| Formula | Symmetry | Theory | Lowest plasmon [eV] |
|---|---|---|---|
| Ni4Mg8Ca | I4/mmm | ML-r²SCAN | 11.7 |
| Ga2Ni4La2Ca | C2/m | ML-r²SCAN | 12.5 |
| Fe4InSb3 | R-3m | ML-r²SCAN | 16.9 |
| YScCa2As4 | P2/m | ML-r²SCAN | 15.6 |
| PtIrNb6 | Pm-3 | ML-r²SCAN | 15.6 |
| AuSr3 | Pm-3m | ML-r²SCAN | 3.6 |
| Pr8P3Te3S | R-3m | ML-r²SCAN+rVV10 | 14.0 |
| MoGdC2 | Pnma | ML-r²SCAN | 16.4 |
| Cu3PtHf2 | P4mm | ML-r²SCAN | 13.6 |
| Sc2ZnInSe | P4/mmm | ML-r²SCAN | 13.8 |
| Pd8V2Ta | C2/m | ML-r²SCAN | 9.5 |
| Mg3PdSi6 | R-3m | ML-r²SCAN | 16.2 |
| Zn4Sc3Ag | C222_1 | ML-r²SCAN | 13.0 |
| CaLaAl | Imma | ML-r²SCAN | 11.2 |
| Zn5Si7 | Pmm2 | ML-r²SCAN | 16.0 |
| Zr4Ir6La | P-6m2 | ML-r²SCAN | 13.3 |